Machine-learning estimates for real and hypothetical materials (not calculations).

The (001) surface of V2Be (I4/mcm) was studied in ML-DFT (r2SCAN), where its workfunction equals 4.64 eV.
Pnma LaBO3(101) on Pm-3m TmMg(100) was studied in ML-r2SCAN+rVV10 (remark: this method failed a lab check), where its ideal work of separation equals 1.57 J m-2.
Within ML-r2SCAN+rVV10, an Au2CuSr3(1 3 0) slab (Cmcm, orthorhombic) is found to have a surface energy σ of 0.63 J m-2.
Within an ML model of a dielectric-dependent hybrid+SOC, the interface of β-Al0.25In0.25Ga1.5O3 with β-Al1.25Ga0.75O3, coherently strained to (010)-oriented β-Al0.5Ga1.5O3 (remark: this method failed a lab check) is found to have a conduction band offset of β-Al1.25Ga0.75O3 with respect to β-Al0.25In0.25Ga1.5O3 of 1.37 eV.
amorphous Si51Y33Al16 oxide was studied in ML-r2SCAN+rVV10 (remark: a learned potential made the glass), where its elastic modulus equals 91 GPa.
Within ML-DFT (r2SCAN), KNS2 (Cm, monoclinic) is found to have an ε(0) of 5.12.
Within ML-r2SCAN+rVV10, As2CsRbS8Sr2 (P2/c, monoclinic) is found to have an estimated band gap of 2.12 eV.
Within ML-r2SCAN+rVV10, Si0.85B0.15O0.17N1.17 glass (remark: a learned potential made the glass) is found to have a formation energy of -1.24 eV per atom.
Al3Sc(111) deposited on matlockite-structured BiOCl(001) was studied in ML-r2SCAN+rVV10 (remark: this method failed a lab check), where its ideal work of separation equals 0.35 J m-2.
Within ML-DFT (r2SCAN), a N2NaNb(1 1 1) slab (P2/c, monoclinic) is found to have a VBM depth below vacuum of 4.31 eV.
Within ML-DFT (r2SCAN), the Fe–Rh antisite pair in Fe5MnRh2 (Pn-3m, cubic) (charge: 0) is found to have an energy cost of swapping two nearby atoms of 0.03 eV.
Be4O7Zn3 (P21, monoclinic) was studied in ML-DFT (r2SCAN), where its estimated band gap equals 3.87 eV.
Within ML-DFT (r2SCAN), the Zr–V antisite pair in N4V3Zr (Pm-3m, cubic) (charge: 0) is found to have an energy cost of swapping two nearby atoms of 0.02 eV.
glassy Ta49B39Ga12 was studied in ML-DFT (r2SCAN) (remark: a learned potential made the glass), where its mass density ρm equals 12.86 g/cm^3.
Within ML-r2SCAN+rVV10, Ni3P3V (Cm, monoclinic) is found to have a shear modulus of elasticity of 80 GPa.
The (100) surface of CuAl (P213) was studied in an ML model of the study of adsorption in HSE06 (starting from r2SCAN's structures), where its hybrid-DFT (HSE06) adsorption energy for *N equals -0.32 eV.
BaGa2SnZn (I-4m2, tetragonal) was studied in ML-DFT (r2SCAN), where its E_form equals -0.43 eV per atom.
Within ML-r2SCAN+rVV10 with HSE06 band edges, Fm-3m CeO2(111) on P21/m HfSe3(001) is found to have a valence band offset of CeO2 with respect to HfSe3 of -1.25 eV.
crystalline TaTi in contact with amorphous Al2O3 was studied in ML-DFT (r2SCAN) (remark: a learned potential made the glass; this method failed a lab check), where its eWF equals 3.81 eV.
Hf4InRh (P4/mmm, tetragonal) was studied in ML-DFT (r2SCAN), where its estimated band gap equals 0.00 eV.
AlMg12Pd2Y2 (R-3m, rhombohedral) was studied in ML-DFT-PBEsol, where its ρ(300 K) equals 24.2 uOhm cm.
a NaO5S2Ti11(1 1 0) slab (I-4, tetragonal) was studied in ML-r2SCAN+rVV10, where its workfunction equals 3.24 eV.
amorphous Si79P14Mg7 oxide was studied in ML-DFT (r2SCAN) (remark: a learned potential made the glass), where its static relative permittivity εr equals 4.16.
Ag2IrZn2 (P6/mmm, hexagonal) was studied in ML-DFT (r2SCAN), where its E_form equals -0.05 eV per atom.
Within ML-r2SCAN+rVV10, Fr3KO6Se2 (P-3m1, trigonal) is found to have a hole effective mass of 5.2 m_e.
a CoNNb3(1 3 1) slab (Cmcm, orthorhombic) was studied in an ML model of the study of adsorption in HSE06+D4 (starting from r2SCAN's structures), where its O adsorption energy (HSE06+D4) equals -2.70 eV.
Al(111) deposited on Sr-terminated orthorhombic perovskite-structured SrHfO3(101) was studied in ML-r2SCAN+rVV10 with HSE06 band edges, where its ΦBn equals 1.46 eV.
Interstitial S in Sc2OS2 (Immm) was studied in ML-r2SCAN with HSE06 band edges (remark: further charges may be stable), where its (0/1−) CTL above the VBM equals 2.20 eV.
Within ML-DFT (r2SCAN), HMgPSr (R-3m, rhombohedral) is found to have an effective mass of electrons of 0.52 m_e.
Within ML-HSE06+SOC, the interface of GaP with GaAs0.5P0.5, coherently strained to (001)-oriented GaAs (remark: this method failed a lab check) is found to have a valence band offset of GaP with respect to GaAs0.5P0.5 of -0.13 eV.
Within ML-DFT (r2SCAN), Ag2ScSn (P3m1, trigonal) is found to have a Drude plasma frequency of 3.69 eV.
Within ML-r2SCAN+rVV10, fergusonite GdNbO4(010) on monoclinic SrNb2O6(010) (remark: this method failed a lab check) is found to have an ideal work of separation of 1.61 J m-2.